## InGaRu2O6 [R32]
ML-DFT-r2SCAN results
shear modulus: 82 GPa

## CoPdGe [Cmcm]
ML-DFT-r2SCAN results
shear modulus: 49 GPa